{"formula": "P63/mmc Co(0001) on Pnma LaYO3(110)", "xc": "ML-r2SCAN+rVV10 with HSE06 band edges", "remark": "this method failed a lab check", "φBn [eV]": 3.01}
{"formula": "ThNi₂ (101̄0) [P6/mmm]/PbBrF (001) [P4/nmm] interface", "xc": "ML-r2SCAN+rVV10 with HSE06 band edges", "remark": "this method failed a lab check", "φBn [eV]": 0.70}
{"formula": "Ac (111) [Fm3̄m]/GaSb (110) [F4̄3m] interface", "xc": "ML-r2SCAN+rVV10 with HSE06 band edges", "remark": "this method failed a lab check", "φBn [eV]": 0.44}
{"formula": "ZrS (001) [P4/nmm]/MgSb₂O₆ (001) [P4₂/mnm] interface, fit 2", "xc": "ML-r2SCAN+rVV10 with HSE06 band edges", "remark": "this method failed a lab check", "φBn [eV]": 0.12}
{"formula": "Co₂FeGa (110) [Fm3̄m]/Bi₂Se₃ (0001) [R3̄m] interface", "xc": "ML-r2SCAN+rVV10 with HSE06 band edges", "remark": "this method failed a lab check", "φBn [eV]": -0.69}
{"formula": "Be (0001) [P6₃/mmc]/C (100) [Fd3̄m] interface", "xc": "ML-r2SCAN+rVV10 with HSE06 band edges", "remark": "this method failed a lab check", "φBn [eV]": 4.28}
{"formula": "W (100) [Pm3̄n]/Ba₂ZnO₃ (010) [C2/c] interface", "xc": "ML-r2SCAN+rVV10 with HSE06 band edges", "remark": "this method failed a lab check", "φBn [eV]": 1.36}
{"formula": "LuIr₂ (100) [Fd3̄m]/RbSmSe₂ (101̄4) [R3̄m] interface", "xc": "ML-r2SCAN+rVV10 with HSE06 band edges", "remark": "this method failed a lab check; 4f levels left out", "φBn [eV]": 0.70}